Calculated results with some random noise added

HfO2 (space group Pca21), Ta–H complex (Ta_Hf–H_i) by approximate HSE06 (remark: some electrons of Ta_Hf–H_i(-5) may be the host's own; some electrons of Ta_Hf(-4) may be the host's own) → binding energy (positive if they attract) (Ta_Hf(-4) + H_i(-1) → Ta_Hf–H_i(-5)) 0.21 eV